Estimated by a model fitted to DFT

| crystal | functional | remark | result |
|---|---|---|---|
| P2_1/m MoTe2(001)/P6_3/mmc MnTe(10-10) stack | surrogate r2SCAN+rVV10 | this method failed a lab check: work of separation | ideal work of separation (W_sep) 0.26 J/m² |
| P6_3/mmc Mo2GaC(0001)/P4/nmm TaMoN(001) stack | surrogate r2SCAN+rVV10 | - | ideal work of separation (W_sep) 3.03 J/m² |
| P6_3/mmc CuS(0001)/P2_13 RhSi(111) stack | surrogate r2SCAN+rVV10 | - | ideal work of separation (W_sep) 2.44 J/m² |
| R-3m LiPb(10-11) on P4/mmm TaRu(110) | surrogate r2SCAN+rVV10 | - | ideal work of separation (W_sep) 2.4 J/m² |
| Pt(111) on top of Zr-terminated orthorhombic perovskite-type CaZrO3(010) | surrogate r2SCAN+rVV10 | this method failed a lab check: a work of adhesion's change between two substrates | separation work 1.49 J/m² |
| P42/mnm ZnF2(110) on R-3m Sr3V2O8(01-12) | surrogate r2SCAN+rVV10 | - | ideal work of separation (W_sep) 0.79 J/m² |
| Ga(010) on top of ζ-Fe2N-type Mo2C(110) | surrogate r2SCAN+rVV10 | this method has passed no lab check, and failed one on pairs that react | separation work 3.4 J/m² |
| Im-3 CoSb3(110) on P6222 CrSi2(10-10) | surrogate r2SCAN+rVV10 | - | ideal work of separation (W_sep) 2.69 J/m² |
| Mg(0001) on top of SiO2(111) (α-cristobalite type) | surrogate r2SCAN+rVV10 | this method failed a lab check: a work of adhesion's change between two substrates | separation work 0.86 J/m² |
| Pm-3m HfIr3(100)/Cmcm NiB(111) stack | surrogate r2SCAN+rVV10 | - | ideal work of separation (W_sep) 5.25 J/m² |
| I4/mmm In(110)/Fm-3m HfN(100) stack | surrogate r2SCAN+rVV10 | - | ideal work of separation (W_sep) 1.37 J/m² |
| Pm-3m Ba3SnO(110)/R3m NiS(11-20) stack | surrogate r2SCAN+rVV10 | - | ideal work of separation (W_sep) 1.68 J/m² |